Estimated by a model fitted to DFT

surrogate r2SCAN meta-GGA predicts that V_{Ca}-mediated Hf_{Ca} diffusion in CaF2 (calcium difluoride) (space group Fm-3m, #225) (fluorite-type, doubly negative) has a migration barrier of 2.49 eV.

surrogate HSE06 hybrid DFT predicts that migration of the N interstitial in ZrO2 (zirconium oxide) (space group P42/nmc, #137) (tetragonal, singly positive) has a migration barrier of 1.63 eV.